## niobium vanadium selenide Nb3VSe6 in P6322, neutral selenium vacancy (Vac_Se), Se-rich
ML-r2SCAN results
formation enthalpy: 3.84 eV

## Y6MoO12 in R-3, neutral O vacancy, O-rich
ML-r2SCAN results
formation enthalpy: 4.67 eV

## CaZn2(AsO4)2 in P21/c, neutral O vacancy, O-rich
ML-r2SCAN results
formation enthalpy: 2.45 eV

## Cu2S2SeSi in Imm2, neutral copper vacancy (V_Cu), Cu-rich
ML-r2SCAN results
formation enthalpy: 0.17 eV

## GeLaSc3Se7 in P21/c, neutral selenium vacancy (V_Se), Se-rich
ML-r2SCAN results
formation enthalpy: 2.99 eV

## LuPdGa intermetallic in Imm2, neutral palladium vacancy (V_Pd), Pd-rich
ML-r2SCAN results
formation enthalpy: 2.27 eV

## FeO4Sb2 in P42/mbc, neutral oxygen vacancy (V_O), O-rich
ML-r2SCAN+U results
formation enthalpy: 3.95 eV

## copper nickel boride CuNi3B2 in P6422, neutral boron vacancy (V_B), B-rich
ML-r2SCAN results
formation enthalpy: 1.05 eV

## cadmium copper oxide CdCuO2 in P4/mmm, neutral oxygen vacancy (V_O), O-rich
ML-r2SCAN results
formation enthalpy: 2.18 eV

## AuB2SbSc2 in P-6m2, neutral gold vacancy (V_Au), Au-rich
ML-r2SCAN results
formation enthalpy: 0.66 eV

## AsCo2Mo3N in Fd-3m, neutral nitrogen vacancy (V_N), N-rich
ML-r2SCAN results
formation enthalpy: 1.64 eV

## Cu2MnSe4Si in Pmn21, neutral selenium vacancy (V_Se), Se-rich
ML-HSE06 results
formation enthalpy: 2.79 eV

## GeLa6P2S3 in P1, neutral sulfur vacancy (V_S), S-rich
ML-r2SCAN+rVV10 results
formation enthalpy: 5.33 eV

## gold tin germanide AuSn5Ge in P3m1, neutral germanium vacancy (V_Ge), Ge-rich
ML-r2SCAN results
formation enthalpy: 0.92 eV

## scandium iron germanide ScFeGe in Pnma, neutral scandium vacancy (V_Sc), Sc-rich
ML-r2SCAN results
formation enthalpy: 3.23 eV

## YNiGa intermetallic in Pnma, neutral gallium vacancy (V_Ga), Ga-rich
ML-r2SCAN results
formation enthalpy: 2.32 eV